Estimates for ideal, clean interfaces

tetragonal FePt (100)/tetragonal WSi2 (001) interface / surrogate r2SCAN+rVV10 / W_sep: 4.34 J m⁻²
hexagonal Hf5Ge3 (10-10)/monoclinic Nb2Se (100) interface / surrogate r2SCAN+rVV10 / W_sep: 2.94 J m⁻²
hexagonal Ta5N6 (0001)/orthorhombic Ag3Sn (100) interface / surrogate r2SCAN+rVV10 / W_sep: 2.17 J m⁻²
Fd-3m LuRh2(110) on Pnma ZrPtGe(100) / surrogate r2SCAN+rVV10 / W_sep: 4.36 J m⁻²
tetragonal VNi3 (112)/orthorhombic PtSi (101) interface / surrogate r2SCAN+rVV10 / W_sep: 3.87 J m⁻²
413 MAX phase AlTi4N3 (0001)/cubic PtP2 (100) interface / surrogate r2SCAN+rVV10 (remark: this method failed a lab check: work of separation) / W_sep: 4.5 J m⁻²
fcc Cu (110)/fcc Th (111) interface / surrogate r2SCAN+rVV10 / W_sep: 3.08 J m⁻²
hexagonal CdS (10-10)/trigonal BiPO4 (10-10) interface / surrogate r2SCAN+rVV10 / W_sep: 0.38 J m⁻²